Task: estimate the ML-r2SCAN result for amorphous Ag58Ta35Al7 oxide (remark: a learned potential made the glass).
Answer: formation energy per atom (ΔE$_{f}$) -2.1 eV per atom

Q: What does ML-r2SCAN give for tetragonal AgBa$_{2}$GeO$_{4}$F [I4/mcm]?
A: The high-frequency dielectric constant ε$_{∞}$ (r2SCAN) is 3.7.

Q: What does ML-r2SCAN+rVV10 give for the Cu_S + S_Cu antisite pair in orthorhombic K$_{4}$Cu$_{2}$Te$_{2}$S [Pbcn] (charge: 0)?
A: The formation energy of a close antisite pair is 2.7 eV.

Q: What does ML-r2SCAN give for (Y,Ce)O$_{x}$-inserted amorphous SiO$_{2}$/HfO$_{2}$ (inserted cations: 75% Y, 25% Ce) (remark: a learned potential made the glass; this method failed a lab check; the HfO2 is largely crystalline)?
A: The V$_{th}$ shift is -0.44 V.

Q: What does ML-r2SCAN+rVV10 with HSE06 band edges give for the Mo(100) (Im$\bar{3}$m)/CaF$_{2}$(111) (Fm$\bar{3}$m) interface, fit 3 (remark: this method failed a lab check)?
A: The E$_{c}$ − E$_{F}$ at the interface is 2.5 eV.

Q: What does ML-HSE06 give for Ca2InRuO6 [P21/c]?
A: The electronic contribution to the dielectric constant is 5.1.

Q: What does ML-r2SCAN give for amorphous Al67Ge33 oxynitride with 24% N (remark: a learned potential made the glass)?
A: The formation energy per atom (ΔE$_{f}$) is -2.3 eV per atom.

Q: What does ML-r2SCAN give for La10AlIn7Ag8 [P63/m]?
A: The ρ(300 K) is 171 μΩ-cm.

Q: What does ML-r2SCAN+rVV10 with HSE06 band edges give for Na(110) on MgTiO3(10−14) (ilmenite structure)?
A: The E$_{c}$ − E$_{F}$ at the interface is 0.5 eV.

Task: estimate the ML-r2SCAN with hybrid band edges result for an a-Ca$_{0.7}$Ga$_{0.3}$O$_{1.15}$ gate dielectric on GaN (remark: a learned potential made the glass; this method failed a lab check).
Answer: electron tunneling barrier 1.0 eV

Q: What does ML-r2SCAN give for orthorhombic Y$_{2}$CoAs [Amm2]?
A: The enthalpy of formation is -0.8 eV per atom.

Task: estimate the ML-r2SCAN+rVV10 result for trigonal KAgPuCl$_{6}$ [P$\bar{3}$1c].
Answer: hole effective mass 13 m_0

Q: What does ML-r2SCAN+rVV10 with HSE06 band edges give for Br on S's site in Ti15ReS32 [Cm] (remark: further charges may be stable)?
A: The acceptor level (−1/0) above E$_{v}$ is 1.0 eV.

Q: What does ML-r2SCAN+rVV10 give for a Ni(111) contact to single-layer HfS$_{2}$?
A: The unrelaxed W$_{sep}$ is 1.3 J m⁻².

Q: What does ML-r2SCAN+rVV10 give for Y$_{3}$Ge$_{5}$(001) (Fdd2) with an YSi$_{2}$(001) (I4$_{1}$/amd) overlayer (remark: this method failed a lab check)?
A: The ideal work of separation is 1.9 J m⁻².

Task: estimate the ML-r2SCAN+rVV10 result for Ta$_{0.5}$B$_{0.43}$P$_{0.07}$O$_{2.07}$ glass (remark: a learned potential made the glass).
Answer: E 68 GPa

Task: estimate the ML-PBEsol result for trigonal Fe$_{5}$Ge [P$\bar{3}$m1].
Answer: ρ(300 K) 24 μΩ-cm

Q: What does ML-r2SCAN give for the (102) face of tetragonal Mg$_{6}$GaSn [P4/mmm]?
A: The work function Φ is 3.7 eV.

Q: What does ML-r2SCAN+U+rVV10 give for rhombohedral NiI$_{2}$ [R$\bar{3}$m]?
A: The enthalpy of formation is -0.3 eV per atom.

Q: What does ML-r2SCAN give for monoclinic Sc$_{15}$Nb$_{9}$Zn$_{5}$O$_{10}$ [C2/m]?
A: The compression modulus is 141 GPa.

Q: What does ML-r2SCAN+rVV10 give for amorphous B65Ti22Al13 oxide (remark: a learned potential made the glass)?
A: The mass density (ρ) is 2.5 g/cm3.

Task: estimate the ML-HSE06 with spin–orbit coupling result for an InAsP (P content 56.25%)/ZnMgSe (Zn content 31.25%) heterostructure grown on GaP(001) (remark: this method failed a lab check).
Answer: CBM of Zn$_{0.3125}$Mg$_{0.6875}$Se relative to InAs$_{0.4375}$P$_{0.5625}$ 0.5 eV

Q: What does ML-r2SCAN, from the Fermi surface give for Ba4LaNb3O12 [Im-3m]?
A: The average Drude plasma frequency is 2.4 eV.

Task: estimate the ML-r2SCAN result for nickel dissolved at low concentration in hexagonal Co [P6$_{3}$/mmc].
Answer: heat of solution ΔH$_{sol}$ from the pure element 0.1 eV